Crystal  Symmetry  Functional  Static dielectric constant
monoclinic silver mercury technetium fluoride Ag2HgTcF8  P2/m  ML-r²SCAN  7.7
V3H6C8N3O2  Pna21  ML-r2SCAN+rVV10 and HSE06  6.19
ZnScInO4  Imma  ML-r²SCAN  13.2
monoclinic In8Sb3As9  Cm  ML-r2SCAN and r2SCAN+rVV10  18.1
orthorhombic barium magnesium yttrium oxide Ba3Mg5Y2O11  P222  ML-r²SCAN  17.0
K5Tm4Si4O16F  I-4  ML-r²SCAN  10.3
orthorhombic lithium magnesium iron oxide LiMgFeO3  Imm2  ML-r2SCAN+U and HSE06  17.8
Gd2GeO5  P21/c  ML-r2SCAN and HSE06  14.5